Values estimated by a neural network:

Crystal & Symmetry & Functional & Magnitude of dh [pC/N] \\
\hline
Fe₃Na₇O₁₄ & Cc, monoclinic & ML-r²SCAN+U and HSE06 & 1.1 \\